Mg3PtAl3P2 [Pm] / ML-r2SCAN meta-GGA / estimated E_gap with SO coupling 0.00 eV
AgHg2InS4 (silver mercury indium sulfide) [Pmn21] / ML-r2SCAN meta-GGA / E_coh (SOC) 2.63 eV atom⁻¹